Surrogate-model predictions

| formula | theory | remark | ideal work of separation [J/m2] |
|---|---|---|---|
| Zr2Se (010) on a Mg (0001) substrate | ML-predicted r2SCAN+rVV10 | - | 1.61 |
| Fm-3m Pd(110) on R3c BiAlO3(11-20) | ML-predicted r2SCAN+rVV10 | this method failed a lab check: work of separation | 1.77 |
| ZrSi (001) on a Nb5Te4 (100) substrate | ML-predicted r2SCAN+rVV10 | - | 1.13 |
| PtTe (0001) on a CaBr2 (010) substrate | ML-predicted r2SCAN+rVV10 | this method failed a lab check: work of separation | 0.19 |
| Cmcm CrB(010) on I4/mcm Ba3SiO5(001) | ML-predicted r2SCAN+rVV10 | this method failed a lab check: work of separation | 1.18 |
| Ba (110)/rock salt-structured TaN (001) interface | ML-predicted r2SCAN+rVV10 | this method has passed no lab check, and failed one on pairs that react | 1.18 |
| Ta(110) on MoB2(10−14) (rhombohedral MoB2 structure) | ML-predicted r2SCAN+rVV10 | this method has passed no lab check, and failed one on pairs that react | 5.45 |
| PtGe (001) on an YZn (100) substrate | ML-predicted r2SCAN+rVV10 | - | 3.29 |
| VN (100) on a SrTe (100) substrate | ML-predicted r2SCAN+rVV10 | this method failed a lab check: work of separation | 0.61 |
| tetragonal YSi2 (001) on a CoB (210) substrate | ML-predicted r2SCAN+rVV10 | - | 3.11 |
| Ti3InN (100) on a NdSe2 (100) substrate | ML-predicted r2SCAN+rVV10 | this method failed a lab check: work of separation | 2.35 |
| ScAl3 (111) on a FeSe2 (001) substrate | ML-predicted r2SCAN+rVV10 | this method failed a lab check: work of separation | 2.08 |
| P63/mmc Be(0001) on P3121 BiPO4(0001) | ML-predicted r2SCAN+rVV10 | this method failed a lab check: work of separation | 1.27 |
| P63/mcm Zr5Ge3(0001) on Fm-3m Na2S(111) | ML-predicted r2SCAN+rVV10 | this method failed a lab check: work of separation | 1.27 |
| P-6m2 NbN(10-12) on Pm-3m SrZrO3(100) | ML-predicted r2SCAN+rVV10 | this method failed a lab check: work of separation | 3.11 |
| Pd3S (111) on a WSi2 (101) substrate | ML-predicted r2SCAN+rVV10 | - | 3.66 |
| V (110) on a MoC (10-10) substrate | ML-predicted r2SCAN+rVV10 | - | 7.03 |
| CaHI (001) on a SrTiO3 (110) substrate | ML-predicted r2SCAN+rVV10 | - | 0.27 |
| Mg (0001)/HfC (001) interface | ML-predicted r2SCAN+rVV10 | this method has passed no lab check, and failed one on pairs that react | 1.53 |
| LaSe (100) on a Nb3Pt (110) substrate | ML-predicted r2SCAN+rVV10 | - | 2.27 |
| Fm-3m K2Se(110) on F-43m CuCl(110) | ML-predicted r2SCAN+rVV10 | - | 0.73 |
| Nb (110) on a ZnAl2O4 (110) substrate | ML-predicted r2SCAN+rVV10 | this method failed a lab check: work of separation | 2.36 |
| Ni (111) on a Ti2AlC (0001) substrate | ML-predicted r2SCAN+rVV10 | - | 5.33 |
| Al (001)/rock salt-structured TaN (110) interface | ML-predicted r2SCAN+rVV10 | this method has passed no lab check, and failed one on pairs that react | 3.18 |